Task: estimate the ML-r2SCAN+U shifted to the HSE06 gap result for Cs2CuHgCl6 (space group I4/mmm).
Answer: optical absorption coefficient for vertical transitions at a wavelength of 589 nm 0.0 per μm

Task: estimate the ML-DFT (r2SCAN) result for Y4In3Zn (space group P4/mmm).
Answer: maximum plasma frequency 3.43 eV